Estimated by a model fitted to DFT

monoclinic HfO2, vacancy–N defect pair (VHf–NO); estimated HSE06 (remark: shallow levels aren't counted); transition level ε(3-/5-) measured from the VBM 3.26 eV
Si-I, Cr–vacancy defect pair (Cr_i–v_Si); ML-estimated HSE06 (remark: shallow levels aren't counted); transition level ε(0/-) measured from the VBM 0.75 eV
zinc-blende SiGe, Be–Se defect pair (Be_i–Se_Si), an ordered alloy; estimated HSE06 (remark: shallow levels aren't counted); transition level ε(2+/+) measured from the VBM 0.46 eV
wurtzite GaN (space group P63mc, no. 186), Cr–Ca defect pair (Cr_i–Ca_Ga); ML-HSE06 (remark: shallow levels aren't counted); transition level ε(2+/+) measured from the VBM 1.17 eV
wurtzite AlN (space group P63mc, no. 186), W–In defect pair (WAl–InAl); surrogate HSE06 (remark: shallow levels aren't counted); transition level ε(3+/2+) measured from the VBM 1.56 eV
rutile GeO2, Li–As defect pair (Li_i–As_O); ML-predicted HSE06 (remark: shallow levels aren't counted); transition level ε(6+/4+) measured from the VBM 0.53 eV
4H-SiC (space group P63mc), Mg on Si's site next to Te on Si's site; ML-estimated HSE06 (remark: shallow levels aren't counted); transition level ε(0/-) measured from the VBM 3 eV
C (space group Fd-3m), Sc on C's site next to Si on C's site; ML-HSE06 (remark: shallow levels aren't counted); transition level ε(+/0) measured from the VBM 2.56 eV
Ge-I, Ge–C defect pair (Ge_i–C_Ge); ML-HSE06 (remark: shallow levels aren't counted); transition level ε(2+/0) measured from the VBM 0.26 eV
monoclinic ZrO2 (space group P21/c), C on O's site next to W on Zr's site; surrogate HSE06 (remark: shallow levels aren't counted); transition level ε(6+/4+) measured from the VBM 2.24 eV
2H-WS2, N–Hf defect pair (NS–HfW); ML-HSE06 (remark: shallow levels aren't counted); transition level ε(2-/3-) measured from the VBM 1.34 eV
ZrSiO4 (space group I41/amd), Li on Si's site next to Lu on Si's site; ML-estimated HSE06 (remark: shallow levels aren't counted); transition level ε(0/-) measured from the VBM 1.45 eV